According to ML-HSE06 hybrid DFT, triclinic U$_{8}$CuSr$_{7}$Ca$_{16}$O$_{48}$ in P$\bar{1}$ has a predicted band gap of 3.31 eV.
According to ML-HSE06 hybrid DFT, Ti2Ga2Si3P4Te4 in P-4 has a predicted band gap of 0.55 eV.
At the ML-HSE06 hybrid DFT level, triclinic potassium yttrium cobalt bromide (KYCoBr$_{6}$) in P1 shows a predicted band gap of 3.87 eV.
According to ML-HSE06 hybrid DFT, Nd3DyBr12 in Imm2 (remark: 4f levels left out) has a predicted band gap of 4.29 eV.
According to ML-HSE06 hybrid DFT, rhombohedral lanthanum mercury titanium oxide (La$_{2}$HgTiO$_{6}$) in R3 has a predicted band gap of 3.50 eV.
At the ML-DD-r2SCANH with spin-orbit coupling level, Bi7Al8GaO24 in P1 shows a predicted band gap of 4.22 eV.
At the ML-HSE06 hybrid DFT level, orthorhombic MgCs$_{2}$HF$_{3}$ in Immm shows a predicted band gap of 5.84 eV.
According to ML-HSE06 hybrid DFT, triclinic Ge$_{3}$MoSe$_{6}$ in P1 has a predicted band gap of 0.99 eV.
According to ML-HSE06 hybrid DFT, orthorhombic CoCaGeO$_{4}$ in Pnma has a predicted band gap of 3.84 eV.
According to ML-HSE06 hybrid DFT, PbMo2O8 in I-4 has a predicted band gap of 2.82 eV.
At the ML-HSEsol level, hexagonal lanthanum magnesium indium sulfide (La$_{3}$MgInS$_{7}$) in P6$_{3}$ shows a predicted band gap of 3.27 eV.
At the ML-HSE06 hybrid DFT level, La3Cu3BiAs3 in R3c shows a predicted band gap of 0.46 eV.
According to ML-GW (G₀W₀@r2SCAN), rhombohedral rubidium aluminum sulfide (RbAlS$_{2}$) in R$\bar{3}$m has a predicted band gap of 4.33 eV.
At the ML-HSE06+D3 level, triclinic Ge$_{2}$As$_{2}$S$_{6}$BF in P$\bar{1}$ shows a predicted band gap of 2.65 eV.
According to ML-HSE06 hybrid DFT, monoclinic CuAlClF$_{4}$ in P2$_{1}$ has a predicted band gap of 3.55 eV.
According to ML-HSE06 hybrid DFT, Tl3CeZrSe6 in R-3c has a predicted band gap of 1.65 eV.
According to ML-GW (G₀W₀@r2SCAN), orthorhombic strontium manganese sulfide (SrMnS$_{2}$) in Pnma has a predicted band gap of 3.37 eV.
At the ML-HSE06 hybrid DFT level, triclinic BNSO$_{5}$F$_{2}$ in P1 shows a predicted band gap of 3.80 eV.
At the ML-HSE06 hybrid DFT level, Si2Te2SeS in C2 shows a predicted band gap of 2.13 eV.
At the ML-DD-r2SCANH with spin-orbit coupling level, tetragonal copper chromium selenide (Cu$_{2}$CrSe$_{4}$) in P$\bar{4}$2m shows a predicted band gap of 0.94 eV.
According to ML-HSE06 hybrid DFT, rhombohedral americium molybdenum tungsten oxide (Am$_{24}$MoW$_{3}$O$_{48}$) in R$\bar{3}$ has a predicted band gap of 1.19 eV.
At the ML-HSE06 hybrid DFT level, orthorhombic La3AuN in Pnma shows a predicted band gap of 0.00 eV.
According to ML-HSE06 hybrid DFT, tetragonal CdRa$_{2}$H$_{2}$Se$_{2}$ in I4/mmm has a predicted band gap of 2.47 eV.
At the ML-HSE06 hybrid DFT level, Cu2V2O7 in C2/c shows a predicted band gap of 3.45 eV.